{"formula": "ZnNiCrO4", "sg": "Pbca", "xc": "ML-r2SCAN+U", "remark": "without LO-TO splitting", "highest optical phonon frequency at Γ [cm^-1]": 702}
{"formula": "Sr2AlRuO6", "sg": "P21/m", "xc": "ML-DFT (r2SCAN)", "remark": "without LO-TO splitting", "highest optical phonon frequency at Γ [cm^-1]": 814}
{"formula": "Pr3HfSb2F7", "sg": "R3m", "xc": "ML-DFT (r2SCAN)", "remark": "without LO-TO splitting", "highest optical phonon frequency at Γ [cm^-1]": 407}
{"formula": "SrZn(AsO4)(OH)", "sg": "P2_12_12_1", "xc": "ML-DFT (r2SCAN)", "remark": "without LO-TO splitting", "highest optical phonon frequency at Γ [cm^-1]": 3464}
{"formula": "Bi16FeSn15O56", "sg": "P-1", "xc": "ML-DFT (r2SCAN)", "remark": "without LO-TO splitting", "highest optical phonon frequency at Γ [cm^-1]": 722}
{"formula": "Ba3Fe3SbTi2O14", "sg": "P321", "xc": "ML-r2SCAN+U", "remark": "without LO-TO splitting", "highest optical phonon frequency at Γ [cm^-1]": 804}
{"formula": "Mg6Pd", "sg": "Cmcm", "xc": "ML-r2SCAN+rVV10", "remark": "without LO-TO splitting", "highest optical phonon frequency at Γ [cm^-1]": 319}
{"formula": "Rb16Hg7ZnF32", "sg": "C2/c", "xc": "ML-DFT (r2SCAN)", "remark": "without LO-TO splitting", "highest optical phonon frequency at Γ [cm^-1]": 436}